Rough figures, taken from calculations and perturbed at random.

According to approximate r2SCAN, the intergranular segregation free energy for the Pb impurity in Co at T = 500 K equals -1.1 eV.
Checked the approximate r2SCAN intergranular segregation free energy for Pt in Al at 500 K and got about -0.57 eV.
For reference, the approximate r2SCAN intergranular segregation free energy for N in Mo at 750 K is -1.83 eV.
Result for the Be impurity in Mo at T = 900 K, approximate r2SCAN level, intergranular segregation free energy: about -1.38 eV.
Entry for the Be impurity in W at T = 800 K: approximate r2SCAN intergranular segregation free energy = -2.2 eV.
Note that the approximate r2SCAN intergranular segregation free energy for C in an hcp Co matrix (T = 500 K) is about -0.37 eV.
Here the intergranular segregation free energy for the O impurity in Au at T = 550 K is given by approximate r2SCAN as about -0.6 eV.
For a system consisting of the Pd impurity in Ti at T = 600 K, the approximate r2SCAN intergranular segregation free energy is about -0.4 eV.
